A fitted model's guesses (not first-principles results):

Calculations on Nb(111) on GaAs(110), coincidence cell 2 with ML-r2SCAN+rVV10 (remark: this method failed a lab check) yield a separation work of 2.8 J/m².
With ML-HSE06, we obtain for a-Al0.56Ga0.44Ox (remark: a learned potential made the glass) an estimated band gap including tail states of 4.6 eV.
Calculations on Ga2Se3(010) on BiNbO4(100) with ML-r2SCAN+rVV10 (remark: this method failed a lab check) yield a separation work of 0.8 J/m².
With ML-r2SCAN, we obtain for a (102)-oriented surface of ScSe3 (P-42_1m) an ionization potential of 5.5 eV.
With ML-r2SCAN with HSE06's shift, we obtain for amorphous zirconium aluminum oxynitride (Zr0.69Al0.31O0.264N1.054) (remark: a learned potential made the glass; this method failed a lab check) an estimated Tauc optical gap of 2.9 eV.
With ML-HSE06, we obtain for Dy2Te3O9 (P2_1/c) an optical dielectric constant of 3.8.
With ML-r2SCAN, we obtain for an amorphous SiO2–HfO2 dielectric stack incorporating a layer of Ac–Te–O with cation fractions of 75% Ac and 25% Te (remark: a learned potential made the glass; this method failed a lab check; the HfO2 is largely crystalline) a threshold-voltage change (ΔVTH) of -0.65 V.
Calculations on Mo3Zn2O8 (P6_3mc) with ML-r2SCAN+U yield a hole effective mass mh* of 8 m_e.
With an ML model of the study of adsorption in HSE06 (starting from r2SCAN+rVV10's structures), we obtain for a (010)-oriented surface of VK2NaSe3S (Pnma) a hydrogen adsorption energy calculated with the HSE06 hybrid functional of 0.1 eV.
Calculations on Fe3Cd on amorphous Al2O3 with 4.5 O/nm² between them with ML-r2SCAN (remark: a learned potential made the glass; this method failed a lab check) yield an effective work function of the metal on the dielectric of 4.8 eV.
Calculations on ZnS0.4375Se0.5625/Si0.75Ge0.25 on ZnSe(001) with ML-HSE06 with spin–orbit coupling (remark: this method failed a lab check) yield a conduction band offset Ec(second layer) − Ec(first layer) of -0.4 eV.
Calculations on Ba2Mg(VO4)2·2H2O (P-1) with ML-GW (G0W0 from r2SCAN) yield an estimated energy gap of 6.5 eV.